Approximate values from a learned model for known or invented materials.

ML-r2SCAN+rVV10 shifted to the HSE06 gap run on Rb3Bi2Cl9 in P321 finished: estimated energy difference ΔE (absorption onset minus band gap) = 0.144 eV
ML-r2SCAN shifted to the HSE06 gap run on K3Na15Al3B2As10P in Ibam finished: estimated energy difference ΔE (absorption onset minus band gap) = 0.299 eV
ML-r2SCAN+rVV10 shifted to the HSE06 gap run on B4H4ClAgN2S in P-1 finished: estimated energy difference ΔE (absorption onset minus band gap) = 0.228 eV
ML-r2SCAN+rVV10 shifted to the HSE06 gap run on Rb2Ba3Zn4As4H4 in Pm finished: estimated energy difference ΔE (absorption onset minus band gap) = 0.416 eV
ML-r2SCAN+rVV10 shifted to the HSE06 gap run on Hg7InSe6Cl5 in C2/c finished: estimated energy difference ΔE (absorption onset minus band gap) = 0.227 eV
ML-r2SCAN shifted to the HSE06 gap run on Sr3ZnGe5O14 in P321 finished: estimated energy difference ΔE (absorption onset minus band gap) = 0.505 eV
ML-r2SCAN+U shifted to the HSE06 gap run on CoTi2O2(NbO4)2 in P21/c finished: estimated energy difference ΔE (absorption onset minus band gap) = 0.198 eV
ML-r2SCAN+rVV10 shifted to the HSE06 gap run on LiNaSiTe3 in P-1 finished: estimated energy difference ΔE (absorption onset minus band gap) = 0.362 eV
ML-r2SCAN+rVV10 shifted to the HSE06 gap run on K4Ba2CaAs4 in Immm finished: estimated energy difference ΔE (absorption onset minus band gap) = 0.447 eV
ML-r2SCAN+rVV10 shifted to the HSE06 gap run on H18Se7S7N4O3 in C2/c finished: estimated energy difference ΔE (absorption onset minus band gap) = 0.098 eV
ML-r2SCAN+U shifted to the HSE06 gap run on Ca3Co(SeO3)4 in I41/a finished: estimated energy difference ΔE (absorption onset minus band gap) = 0.199 eV
ML-r2SCAN shifted to the HSE06 gap run on Na3HPo in Pm-3m finished: estimated energy difference ΔE (absorption onset minus band gap) = 0.111 eV
ML-r2SCAN shifted to the HSE06 gap run on Tl2SrCu3F14 in C2/c finished: estimated energy difference ΔE (absorption onset minus band gap) = 0.278 eV
ML-r2SCAN shifted to the HSE06 gap run on NaGdCu2F8 in I422 finished: estimated energy difference ΔE (absorption onset minus band gap) = 0.078 eV
ML-r2SCAN+U shifted to the HSE06 gap run on Sc2V3O6 in Pnma finished: estimated energy difference ΔE (absorption onset minus band gap) = 0.130 eV
ML-r2SCAN+rVV10 shifted to the HSE06 gap run on B40H26Br2 in C2 finished: estimated energy difference ΔE (absorption onset minus band gap) = 0.086 eV
ML-r2SCAN+U+rVV10 shifted to the HSE06 gap run on Zn4CoBF16 in P1 finished: estimated energy difference ΔE (absorption onset minus band gap) = 0.052 eV
ML-r2SCAN+rVV10 shifted to the HSE06 gap run on AgGaI3F in P1 finished: estimated energy difference ΔE (absorption onset minus band gap) = 0.132 eV
ML-r2SCAN+rVV10 shifted to the HSE06 gap run on C20H8F12N2O8Al2 in P-1 finished: estimated energy difference ΔE (absorption onset minus band gap) = 0.043 eV
ML-r2SCAN shifted to the HSE06 gap run on Sn4O7 in P2/m finished: estimated energy difference ΔE (absorption onset minus band gap) = 0.545 eV
ML-r2SCAN+U shifted to the HSE06 gap run on La2O2BrCl in P1 finished: estimated energy difference ΔE (absorption onset minus band gap) = 0.366 eV
ML-r2SCAN+U shifted to the HSE06 gap run on Rb2UBr5F in Cm finished: estimated energy difference ΔE (absorption onset minus band gap) = 0.659 eV
ML-r2SCAN shifted to the HSE06 gap run on Li2AlH5 in Cmcm finished: estimated energy difference ΔE (absorption onset minus band gap) = 0.851 eV
ML-r2SCAN+rVV10 shifted to the HSE06 gap run on LiSnAsTe3 in P21/m finished: estimated energy difference ΔE (absorption onset minus band gap) = 0.209 eV
ML-r2SCAN shifted to the HSE06 gap run on K2InH5 in P4/mmm finished: estimated energy difference ΔE (absorption onset minus band gap) = 1.052 eV
ML-r2SCAN+rVV10 shifted to the HSE06 gap run on Fr6Cs4Cr3In2O15 in Cmcm finished: estimated energy difference ΔE (absorption onset minus band gap) = 0.122 eV
ML-r2SCAN+rVV10 shifted to the HSE06 gap run on In4Ge2SeS11 in I4mm finished: estimated energy difference ΔE (absorption onset minus band gap) = 0.206 eV
ML-r2SCAN shifted to the HSE06 gap run on AgSbF6 in F-43m finished: estimated energy difference ΔE (absorption onset minus band gap) = 0.395 eV
ML-r2SCAN shifted to the HSE06 gap run on BaAg2MgV2O8 in P-1 finished: estimated energy difference ΔE (absorption onset minus band gap) = 0.096 eV
ML-r2SCAN+rVV10 shifted to the HSE06 gap run on La3Ac2SbSe6 in C2/m finished: estimated energy difference ΔE (absorption onset minus band gap) = 0.357 eV
ML-r2SCAN+rVV10 shifted to the HSE06 gap run on C12H17ClN3O6 in Fdd2 finished: estimated energy difference ΔE (absorption onset minus band gap) = 0.031 eV
ML-r2SCAN shifted to the HSE06 gap + spin-orbit coupling run on PTeCl in P3m1 finished: estimated energy difference ΔE (absorption onset minus band gap) = 0.174 eV